# ML estimates (not simulated directly)

Q: What does ML-r²SCAN+rVV10 give for BiK2PuS4 (P2/m, no. 10)?
A: The shear modulus is 26 GPa.

Task: estimate the ML-r²SCAN+rVV10 result for Ca2Mg2Sb3Pd3 (Cmcm).
Answer: shear modulus 29 GPa

Task: estimate the ML-r²SCAN+U+rVV10 result for BaNi2O9Sr2Te (P3, no. 143).
Answer: shear modulus 49 GPa

Q: What does ML-r2SCAN give for Rb2Pt(IO3)6 (R-3)?
A: The shear modulus is 20 GPa.

Task: estimate the ML-r2SCAN result for Pd2PtSb (P4/mbm, no. 127).
Answer: shear modulus 29 GPa

Q: What does ML-r2SCAN give for quasi-skutterudite Rh4Sn13Sr3 (Pm-3n, no. 223)?
A: The shear modulus is 33 GPa.

Task: estimate the ML-r2SCAN result for Mn3NbTa2 (P-3m1, no. 164).
Answer: shear modulus 124 GPa

Task: estimate the ML-r2SCAN result for F21KNa2Tl6Zn6 (I4/mmm, no. 139).
Answer: shear modulus 27 GPa